Estimated by a model fitted to DFT

Formula & Theory & Remark & Result \\
\hline
ZrW2(111) with a Mg(10-10) overlayer & ML-predicted r²SCAN+rVV10 & - & work of interfacial separation 3.52 J/m² \\
Ta2O5(100) with a MgPSe3(0001) overlayer & ML-predicted r²SCAN+rVV10 & - & work of interfacial separation 0.3 J/m² \\
interface between Be(0001) and rhombohedral trifluoride-type AlF3(11−20) & ML-predicted r²SCAN+rVV10 & this method failed a lab check: a work of adhesion's change between two substrates & work of separation (WoS) 0.18 J/m² \\
P-6m2 NbN(10-10) on C2/m Ni3Sn4(100) & ML-predicted r²SCAN+rVV10 & - & work of interfacial separation 2 J/m² \\
RuAl(110) with a NdHg(110) overlayer & ML-predicted r²SCAN+rVV10 & - & work of interfacial separation 2.94 J/m² \\
TiAl3(101) with a Nb5N6(10-12) overlayer & ML-predicted r²SCAN+rVV10 & - & work of interfacial separation 3.4 J/m² \\
LuPd(100) with a Nb5N6(10-12) overlayer & ML-predicted r²SCAN+rVV10 & - & work of interfacial separation 3.44 J/m² \\
Pm-3m ThRh3(100) on I4/mmm WSi2(001) & ML-predicted r²SCAN+rVV10 & - & work of interfacial separation 5.56 J/m² \\
ZnSe(110) with a ScAlN2(010) [wurtzite (10-10)] overlayer & ML-predicted r²SCAN+rVV10 & - & work of interfacial separation 1.02 J/m² \\
In(101) on Cu2O(111) (cuprite structure) & ML-predicted r²SCAN+rVV10 & this method failed a lab check: a work of adhesion's change between two substrates & work of separation (WoS) 1.32 J/m² \\
Re(10-10) with a Mo(110) overlayer & ML-predicted r²SCAN+rVV10 & - & work of interfacial separation 5.69 J/m² \\
ScPdSb(110) with a Ru7B3(11-20) overlayer & ML-predicted r²SCAN+rVV10 & this method failed a lab check: work of separation & work of interfacial separation 3.56 J/m² \\